Th2Pd2Bi (P4/mbm), (311)-oriented surface by an ML model of the study of adsorption in HSE06+D4 (starting from r2SCAN+rVV10's structures) => ΔE_O* (HSE06+D4) -2.7 eV
Sr2MgWO6 (I4/m), (100)-oriented surface by an ML model of the study of adsorption in HSE06+D4 (starting from r2SCAN's structures) => ΔE_F* (HSE06+D4) -0.1 eV
MgPd5Al (P4/mmm), (001)-oriented surface by ML-r2SCAN meta-GGA => r²SCAN adsorption energy of Cl -1.3 eV
Ti3PdZn4 (P4/mmm), (104)-oriented surface by ML-r2SCAN meta-GGA => r²SCAN adsorption energy of H -1.0 eV
Y6TeBr12 (Pmna), (130) surface by ML-RPBE => hydrogen adsorption energy calculated with the RPBE functional -0.2 eV
Co4Al16OsPt19 (I4), (121)-oriented surface by ML-r2SCAN meta-GGA => r²SCAN adsorption energy of O -0.8 eV
ErCo9Si4 (I4/mcm), (211) surface by ML-r2SCAN meta-GGA => r²SCAN adsorption energy of H -0.9 eV
FePd4Pt3 (Pmmn), (011)-oriented surface by an ML model of the study of adsorption in HSE06 (starting from r2SCAN's structures) => HCOO adsorption energy (HSE06) -1.3 eV
AgBiCl4 (P2/c), (100)-oriented surface by an ML model of the study of adsorption in HSE06 (starting from r2SCAN's structures) => HSE06 adsorption energy of H 1.3 eV
Cr3Ag4 (P2/m), (111)-oriented surface by ML-RPBE => adsorption energy of CO calculated with the RPBE functional -1.0 eV
MnPt (Pmma), (100)-oriented surface by ML-RPBE => adsorption energy of CH3 calculated with the RPBE functional 0.7 eV
SrSc2Sb2 (P4/mbm), (100)-oriented surface by ML-RPBE => hydrogen adsorption energy calculated with the RPBE functional -0.9 eV
BiNa3S4 (Pmn21), (010)-oriented surface by ML-r2SCAN meta-GGA => ΔE_ads(OOH) at the r²SCAN level 4.1 eV
Os3Ge4 (I4/mmm), (110) surface by ML-RPBE => carbon adsorption energy calculated with the RPBE functional 2.3 eV
BeZn3Se4 (P-43m), (110)-oriented surface by ML-RPBE => carbon adsorption energy calculated with the RPBE functional 4.6 eV
ScSi3Ni6Ag2Bi4 (P-62m), (11-20)-oriented surface by an ML model of the study of adsorption in HSE06 (starting from r2SCAN's structures) => HSE06 adsorption energy of Cl -1.7 eV
Au7Ga3 (P63mc), (10-11)-oriented surface by ML-RPBE => carbon adsorption energy calculated with the RPBE functional 4.0 eV
Hf3ZrO8 (P-42m), (001) surface by an ML model of the study of adsorption in HSE06 (starting from r2SCAN's structures) => HSE06 adsorption energy of N 2.2 eV
ScTi2N3 (P-3m1), (01-14)-oriented surface by ML-r2SCAN meta-GGA => ΔE_ads(OH) at the r²SCAN level -1.4 eV
Ni3Co (P63/mmc), (0001)-oriented surface by ML-RPBE => oxygen adsorption energy calculated with the RPBE functional 0.2 eV
Al2Fe12Pt2C3 (Pm-3m), (111)-oriented surface by ML-RPBE => oxygen adsorption energy calculated with the RPBE functional -0.7 eV
BaAsN (C2/m), (010) surface by an ML model of the study of adsorption in HSE06 (starting from r2SCAN's structures) => HSE06 adsorption energy of O 0.1 eV
Ba16Sr2AlPd2Au14 (P4mm), (112)-oriented surface by ML-RPBE => adsorption energy of OH calculated with the RPBE functional -1.7 eV
Ru3Zn (P63/mmc), (0001) surface by ML-RPBE => adsorption energy of CO calculated with the RPBE functional -1.4 eV